Note: every value here is a machine-learned estimate of the named method's result; none was calculated or measured. Some random noise has been added.

In ML-predicted HSE06, the binding energy (positive if they attract) (between neutral defects) associated with a pair made of the Ru interstitial and Cu on the Zn site in zinc-blende ZnS (F-43m, cubic) is 3.3 eV.
We report the ML-predicted HSE06 binding energy (positive if they attract) (between neutral defects) for the vacancy-Sb pair (V$_{\mathrm{O}}$–Sb$_{\mathrm{O}}$) in anatase TiO$_2$ as 1.50 eV.
Modelling a pair made of a Ba-for-Ca substitution and a Pt-for-Ca substitution in cubic calcium fluoride with ML-predicted HSE06, one finds that the binding energy (positive if they attract) (between neutral defects) is 1.08 eV.
Question: For a vacant oxygen site paired with calcium on the nitrogen site in sinoite (disilicon dinitride oxide), what is the pair binding energy (positive = bound) for neutral defects in ML-predicted HSE06? Answer: about 2.7 eV.
The ML-predicted HSE06 result for the association energy (positive if bound) for neutral pair from neutral constituents of a Br dopant on a S site neighboring an In dopant on a Zn site in cubic zinc sulfide is 0.5 eV.
As for the Nb_Si-As_Zr associate in zircon-type ZrSiO4, the complex binding energy for neutral pair from neutral constituents (energy cost of separating the pair) with ML-predicted HSE06 comes out at about 1.9 eV.
ML-predicted HSE06 puts the binding energy (positive if they attract) (between neutral defects) for the complex formed by an In dopant on an Al site and a B interstitial (In_Al–B_i) in aluminium nitride (AlN) at about 0.9 eV.
In the ML-predicted HSE06 description of a pair made of interstitial Mn and H on the O site in sinoite (disilicon dinitride oxide), the complex binding energy (positive means attraction) for neutral defects is about 3.62 eV.
Estimated binding energy (positive if they attract) (between neutral defects) for interstitial Cu next to interstitial F in hexagonal La2O3 (P-3m1) (ML-predicted HSE06): about 3.6 eV.
With exchange and correlation described by ML-predicted HSE06, the Eb (positive = bound) for neutral defects for Cl replacing Sb neighboring the S interstitial in GaSb-I is 2.23 eV.
At the ML-predicted HSE06 level, the defect-pair binding energy for single-layer WS2 with the Ta-on-W substitution sitting right next to the Fe adatom (remark: all defects neutral) is 2.0 eV.
